interface of AlSb₀.₇₅P₀.₂₅ with GaSb₀.₂₅As₀.₇₅, coherently strained to (001)-oriented InP
functional: ML-HSE06 + spin-orbit coupling
remark: this method failed a lab check
hole barrier from the first layer into the second: -0.16 eV